{"compound": "B10O9N4", "space_group": "P-6", "method": "ML-GGA-PBEsol", "predicted energy band gap [eV]": 4.36}